Estimated by a model fitted to DFT

ML-estimated HSE06 run on monoclinic HfO2, diffusion of the Se(O)-V(O) complex, doubly positive finished: migration barrier = 2.71 eV
surrogate HSE06 run on 4H-SiC, phosphorus–vacancy complex (PSi–VC) finished: binding energy of the complex (energy released on pairing) for Fermi energy at mid-gap = 0.88 eV
surrogate HSE06 run on GaN, phosphorus–vacancy complex (PGa–VN) (remark: shallow levels aren't counted) finished: (3+/2+) thermodynamic transition level below the conduction band edge = 1.67 eV
surrogate r²SCAN run on tetragonal ZrO2, diffusion of the As(O)-V(O) complex, singly positive finished: migration barrier = 2.06 eV